1. rhombohedral Ca<sub>4</sub>In<sub>2</sub>Ga intermetallic [R-3m, rhombohedral]: ML-DFT (r2SCAN) imaginary part of the interband dielectric function at 5 eV 4.04
2. LaRh3Sn2 [P6mm]: ML-DFT (r2SCAN) formation energy with SOC -0.72 eV atom⁻¹